ML-r2SCAN+rVV10 gives Fm-3m YP(100) on P213 FeSi(110) (remark: this method failed a lab check) a work of separation of 1.95 J/m2.
ML-r2SCAN+rVV10 gives Pm-3m BaZrO3(110) on Pm-3m CsPbCl3(110) (remark: this method failed a lab check) a work of separation of 0.97 J/m2.
ML-r2SCAN+rVV10 gives Nb2O5 (100) covered by Au (100) (remark: this method failed a lab check) a work of separation of 0.67 J/m2.
ML-r2SCAN+rVV10 predicts that Fm-3m RbCl(100) on Pbcn V2C(010) (remark: this method failed a lab check) has a work of separation of 0.78 J/m2.
ML-r2SCAN+rVV10 predicts that BaO2H2 (10-1) covered by NbC (100) (remark: this method failed a lab check) has a work of separation of 0.86 J/m2.
ML-r2SCAN+rVV10 predicts that Y2SiO5 (10-1) covered by Zn (0001) (remark: this method failed a lab check) has a work of separation of 0.62 J/m2.
ML-r2SCAN+rVV10 gives ThGe (100) covered by LaS (100) (remark: this method failed a lab check) a work of separation of 1.26 J/m2.
ML-r2SCAN+rVV10 gives Nb3N5 (110) [Cmcm] covered by LaMg2 (100) (remark: this method failed a lab check) a work of separation of 2.37 J/m2.
ML-r2SCAN+rVV10 predicts that R-3m Ba2PCl(10-14) on Pmmn CuTe(001) (remark: this method failed a lab check) has a work of separation of 0.51 J/m2.
ML-r2SCAN+rVV10 gives LaPb3 (100) covered by Mg (10-11) (remark: this method failed a lab check) a work of separation of 1.40 J/m2.
ML-r2SCAN+rVV10 gives TiN (100) covered by CaO2 (001) (remark: this method failed a lab check) a work of separation of 3.23 J/m2.
ML-r2SCAN+rVV10 predicts that KNdS2 (10-14) covered by hexagonal GaN (11-20) (remark: this method failed a lab check) has a work of separation of 0.96 J/m2.
ML-r2SCAN+rVV10 gives Pnma Co2Si(001) on Pmn21 Te2SO7(010) (remark: this method failed a lab check) a work of separation of 0.44 J/m2.
ML-r2SCAN+rVV10 predicts that Ca (111) covered by CoPt (100), lattice match 2 (remark: this method failed a lab check) has a work of separation of 3.55 J/m2.
ML-r2SCAN+rVV10 gives LaScO3 (001) covered by Ag2O (100) (remark: this method failed a lab check) a work of separation of 1.59 J/m2.
ML-r2SCAN+rVV10 predicts that La2Si2O7 (011) covered by BaSnO3 (110) (remark: this method failed a lab check) has a work of separation of 1.12 J/m2.
ML-r2SCAN+rVV10 predicts that SiSe2 (100) covered by K3As (10-10) (remark: this method failed a lab check) has a work of separation of 0.26 J/m2.
ML-r2SCAN+rVV10 predicts that NdTe (100) covered by Pt (111) (remark: this method failed a lab check) has a work of separation of 2.92 J/m2.
ML-r2SCAN+rVV10 gives ZnPdF6 (0001) covered by BaS (100), lattice match 2 (remark: this method failed a lab check) a work of separation of 1.45 J/m2.
ML-r2SCAN+rVV10 gives Cc Cu2GeS3(010) on Fm-3m KF(100) (remark: this method failed a lab check) a work of separation of 0.28 J/m2.
ML-r2SCAN+rVV10 gives Cu (111) covered by Mo3Si (100) (remark: this method failed a lab check) a work of separation of 3.59 J/m2.
ML-r2SCAN+rVV10 predicts that SrAs (10-10) covered by Ba2ZnO3 (010) (remark: this method failed a lab check) has a work of separation of 0.83 J/m2.
ML-r2SCAN+rVV10 gives TiS3 (001) covered by SrAg5 (10-10) (remark: this method failed a lab check) a work of separation of 1.41 J/m2.
ML-r2SCAN+rVV10 gives Ca4Bi2O (001) covered by TaN (11-20) [P-62m] (remark: this method failed a lab check) a work of separation of 1.07 J/m2.